Surrogate-model predictions

ML-predicted HSE06 run on monoclinic ZrO2 (space group P21/c), Li on Zr's site next to Y on Zr's site finished: complex binding energy, Li_Zr(-1) + Y_Zr(-1) → Li_Zr–Y_Zr(-2) = 0.3 eV
ML-estimated HSE06 run on wurtzite BeO, single Ag atom replacing Be with a vacancy left by a missing O atom as its nearest neighbour finished: defect-pair binding energy for Ag_Be(-1) + v_O(0) → Ag_Be–v_O(-1) = 2.75 eV
surrogate HSE06 run on romarchite (SnO), Na on Sn's site next to Zr on Sn's site finished: pair binding energy for a Fermi level at mid-gap = 0.01 eV
ML-estimated HSE06 run on cubic Y2O3 (space group Ia-3), Ti_Y substitutional defect and a vacancy left by a missing Y atom side by side finished: binding energy (positive if they attract) (Ti_Y(+1) + v_Y(0) → Ti_Y–v_Y(+1)) = 0.84 eV
ML-HSE06 run on rhombohedral perovskite LaAlO3, single Na interstitial paired with a single F atom replacing O at nearest-neighbour distance finished: reaction energy gain for F_O(+1) + Na_i(+1) → F_O–Na_i(+2) = -0.07 eV
estimated HSE06 run on zinc-blende InP (space group F-43m), Ga substituting for P next to a Na atom at an interstitial site finished: charge-conserving binding energy for Ga_P(-1) + Na_i(+1) → Ga_P–Na_i(0) = 0.5 eV
estimated HSE06 run on cassiterite (SnO2), Nb at a site normally held by Sn and a single Te atom replacing O on neighbouring sites finished: binding energy of the complex formed via Nb_Sn(+1) + Te_O(+4) → Nb_Sn–Te_O(+5) = -0.56 eV
ML-predicted HSE06 run on α-quartz GeO2 (space group P3121), V_O-K_i complex finished: binding energy (positive if they attract) (v_O(0) + K_i(+1) → v_O–K_i(+1)) = 0.21 eV
estimated HSE06 run on wurtzite AlN, nearest-neighbor pair of a N atom at an interstitial site and Cl replacing a N atom finished: energy gain upon Cl_N(+2) + N_i(0) → Cl_N–N_i(+2) = -0.42 eV
ML-HSE06 run on HfSiO4 (space group I41/amd), Be on the Si sublattice with Ba substituting for Hf as its nearest neighbour finished: energy released by the reaction Ba_Hf(-1) + Be_Si(-1) → Ba_Hf–Be_Si(-2) = 1.31 eV
ML-estimated HSE06 run on monoclinic HfO2, B in place of one Hf atom next to a Si_Hf substitution finished: stabilization energy of the pair in B_Hf(-1) + Si_Hf(0) → B_Hf–Si_Hf(-1) = 0.91 eV
ML-estimated HSE06 run on 4H-SiC, P_C-S_Si pair finished: defect-pair binding energy for P_C(+1) + S_Si(0) + e⁻ → P_C–S_Si(0) = 1.12 eV
estimated HSE06 run on alpha-quartz SiO2 (space group P3221), Cu on Si's site next to a vacancy of O finished: binding energy, neutral complex from neutral partners = 5.26 eV
ML-predicted HSE06 run on HfZrO4 (space group Pc), nearest-neighbour configuration of a vacancy left by a missing Hf atom and W occupying one Hf site, an ordered alloy finished: binding energy, neutral complex from neutral partners = 4.08 eV
ML-HSE06 run on diamond, B on C's site next to Si on C's site finished: binding energy (positive if they attract) (between neutral defects) = 0.29 eV
ML-estimated HSE06 run on anatase TiO2, complex of boron replacing a titanium atom and interstitial carbon finished: binding energy at E_F = the host's own trapped hole's level = 1.61 eV
ML-estimated HSE06 run on silicon, first-neighbour pair formed by the Ag_Si substitutional defect and substitutional C on the Si site finished: reaction energy gain for Ag_Si(-1) + C_Si(0) → Ag_Si–C_Si(-1) = 0.91 eV
ML-predicted HSE06 run on wurtzite GaN, P on N's site next to Y on Ga's site finished: energy gain upon P_N(+1) + Y_Ga(0) + 4 h⁺ → P_N–Y_Ga(+5) = 0.24 eV
estimated HSE06 run on 2H-MoS2 (space group P63/mmc), tin atom occupying a molybdenum site paired with zinc at a molybdenum site finished: fixed-charge binding energy for Sn_Mo(-1) + Zn_Mo(-1) → Sn_Mo–Zn_Mo(-2) = 0.26 eV
ML-estimated HSE06 run on alpha-Al2O3 (space group R-3c), Mn interstitial immediately neighbouring substitutional Ca on the Al site finished: defect-pair binding energy for Ca_Al(-1) + Mn_i(+1) → Ca_Al–Mn_i(0) = 0.71 eV
ML-HSE06 run on β-Si3N4, Be on Si's site next to Sc on Si's site finished: binding energy of the 0 complex = 1.25 eV
ML-HSE06 run on diamond-cubic Ge, interstitial C atom and the Zn-on-Ge substitution on neighbouring sites finished: equilibrium binding energy at the conduction band's bottom = 0.42 eV
surrogate HSE06 run on hexagonal La2O3, Zn atom occupying a La site beside substitutional Sn on the La sublattice finished: pair binding energy for a Fermi level at the conduction band's bottom = -0.59 eV
ML-HSE06 run on cubic BAs, first-neighbour pair formed by a single Sn atom replacing B and substitutional Mo on the B site finished: pair binding energy at total charge +2 = -0.29 eV
surrogate HSE06 run on In0.5Ga0.5As, with In and Ga in alternate (001) planes (the real alloy is mostly random), complex of Te at an As site and a Fe interstitial finished: binding energy (attraction positive) for Te_As(+1) + Fe_i(+1) → Te_As–Fe_i(+2) = -0.31 eV
estimated HSE06 run on bulk 2H-WS2, Al atom occupying a W site paired with La substituting for W finished: binding energy (positive if they attract) (between neutral defects) = 1.49 eV
ML-estimated HSE06 run on β-Ga2O3, complex of Se occupying one O site and one Sn atom in place of a host Ga atom at nearest-neighbour separation finished: binding energy for E_F pinned at the conduction band's bottom = -0.17 eV
ML-HSE06 run on zinc-blende GaSb, La_Ga-Co_i complex finished: binding energy evaluated at the valence band's top = 0.15 eV
ML-estimated HSE06 run on zinc-blende ZnS, F_S-Y_Zn pair finished: defect-pair binding energy for F_S(-1) + Y_Zn(+1) → F_S–Y_Zn(0) = 1.49 eV
ML-predicted HSE06 run on zinc-blende GaAs (space group F-43m), substitutional Sn on the Ga site and one N atom in an interstitial position on neighbouring sites finished: binding energy evaluated at mid-gap = 0.52 eV
surrogate HSE06 run on c-In2O3, B_In-Si_In pair finished: binding energy (positive if they attract) (Fermi level at the conduction band's bottom) = 0.52 eV
ML-predicted HSE06 run on InGaZnO4 (space group P2/m), Be on the In sublattice adjacent to S occupying one O site, an ordered alloy finished: pair binding energy at total charge +3 = 3.13 eV